Machine-learning estimates (not calculations)

compound & symmetry & system & functional & remark & result \\
\hline
tetragonal CuLi2RbSe2 & I4/mmm, #139 & - & ML-r2SCAN+rVV10 & without LO-TO splitting & highest Γ-point phonon frequency 429 cm^-1 \\
CaW2TeO9 & P21 & Te on Ca's site & ML-r2SCAN with HSE06 band edges & further charges may be stable & (+/0) donor level above the valence band 3.30 eV \\
tetragonal GaZn2Rh2 (100) surface & P4/mbm, #127 & - & ML-r2SCAN & - & WF 4.34 eV \\
NaTaO3–BiSc0.5Lu0.5O3 heterointerface, (001) orientation, at the in-plane lattice constant of BaTiO3 & - & - & an ML model of a dielectric-dependent hybrid with spin–orbit coupling & this method failed a lab check & CBM of the second layer relative to the first layer 0.46 eV \\
tetragonal MoCu2K3Cs3O12 & I-42m, #121 & - & ML-r2SCAN & without LO-TO splitting & highest Γ-point phonon frequency 932 cm^-1 \\
Nb3Au2 on AlN(000-1) & - & - & ML-r2SCAN & - & specific interface energy γi 2.13 J/m2 \\
orthorhombic Ta2Sr2O7 (010) surface & Cmc2_1, #36 & from the bulk band edges & ML-r2SCAN & - & valence band maximum below the vacuum level 6.93 eV \\
Na3In(PO4)2 & C2/c & - & ML-r2SCAN+U & - & electron band mass 0.51 m_0 \\
cubic IrRuMnTi (210) surface & F-43m, #216 & - & ML-r2SCAN & - & WF 4.17 eV \\
NbB2 & P6/mmm & B migration by the vacancy mechanism, path: the easiest & ML-r2SCAN on a learned potential's paths & - & migration barrier 1.42 eV \\
triclinic ZnInF5·7H2O & P-1, #2 & - & ML-r2SCAN+rVV10 & - & electron band mass 0.54 m_0 \\
cubic InSb(111)A covered by hexagonal SrAgP(10-10) & - & - & ML-r2SCAN+rVV10 with HSE06 band edges & - & VBM of the film relative to the substrate 0.28 eV \\